Approximate values: calculated results with some random noise added.

Approximate r²SCAN puts the change in the band offsets of Al0.25Ga0.75N relative to GaN for B in place of Al or Ga at the interface of Al0.25Ga0.75N on GaN(0001) (2.85×10¹⁴ per cm²) at about -0.02 eV.
What does approximate r²SCAN give for the binding energy of the solute-vacancy pair (positive when bound) of vacancy-mediated zinc diffusion on the rhodium sublattice in Rh (Fm-3m, fcc)? 0.03 eV.
Approximate HSE06 energy change on moving the impurity from the main interface site to a substitutional site in the silicon interior for gallium substituted for germanium or silicon at the interface of Ge grown on Si(110) (1.59 x 10^14 cm^-2): 0.5 eV.
For the charge-state transition level (+1/−1) referenced to the VBM of the complex formed by an oxygen dopant on a carbon site and hydrogen at an interstitial site in 4H-SiC, approximate HSE06 yields about 2.7 eV.
Modelling a-Ni0.50Si0.50/Si (contact sample 3, dopant: Sb_Si, plane 3, site 1, NN: 4 Si) with approximate HSE06 (VASP, unrelaxed), one finds that the segregation energy E_seg from the bulk is about -0.50 eV.
For a vacancy of O next to a vacancy of O in rutile SnO2 (P42/mnm) (remark: v_O–v_O(+4) may not be converged), approximate HSE06 gives the charge-state transition level (+4/+2) under the CBM as 1.94 eV.
Approximate r2SCAN (VASP, relaxed, spin orbit: False) | a-Ti0.50Si0.50/Si (contact sample 15, dopant: In_Si, plane 2, site 1, NN: 4 Si) | electron SBH shift | about 0.2 eV
In the approximate HSE06 description of aluminum substituted for germanium or silicon at the interface of Ge grown on Si(001) (1.69 x 10^14 cm^-2), the E_seg (from bulk Ge) is about 0.11 eV.
The predicted E_bind for neutral defects (positive means attraction) for the complex formed by a native oxygen interstitial and a native oxygen interstitial in α-Al2O3 (R-3c), using approximate HSE06, is about -0.4 eV.
At the approximate r2SCAN+rVV10 level, the ideal work of separation for the P-4m2 InGaSb2(001) [zincblende (100)]/F-43m CuI(110) interface is about 0.81 J m-2.
The table lists the approximate r2SCAN+rVV10 with HSE06 band edges n-type barrier height for a P63/mmc Ti2AlN(0001) contact on R-3m B6As(01-12) (remark: this method failed a lab check: a barrier's change between two metals on one substrate) as about 1.03 eV.
The entry for the In0.25Ga0.75As/In0.6875Ga0.3125As heterojunction grown on InP(001) records the approximate HSE06+SOC valence-band offset (In0.25Ga0.75As minus In0.6875Ga0.3125As) as 0.09 eV.
The approximate r²SCAN number for the 3D migration energy E_m (upper bound) of K_i diffusion in InGaZnO4 (P2/m, ordered crystalline, +1 charge state) (remark: r2SCAN's barrier changed by -0.36 eV from the smaller supercell to the larger, so it may not be converged in the cell's size; In r2SCAN a form with the displaced host atom further from the guest, or the host further rearranged, lies up to 0.2 eV below the lowest compact form) is 2.1 eV.
According to approximate HSE06, the E_bind for neutral defects (positive means attraction) for Al on Zr's site next to Hf on Zr's site in monoclinic ZrO2 (P21/c) equals -0.07 eV.
Here the E_bind for neutral defects (positive means attraction) for the complex formed by a sulfur dopant on an arsenic site and an arsenic vacancy defect in zinc-blende GaAs (F-43m) (remark: the host may rearrange around S_As–v_As(0); S_As–v_As can rearrange into a lower defect; v_As can rearrange into a lower defect) is given by approximate HSE06 as 1.37 eV.
Approximate r²SCAN predicts the Gibbs free energy of grain boundary segregation for Au in the Ru matrix (T = 900 K) to be -0.7 eV.
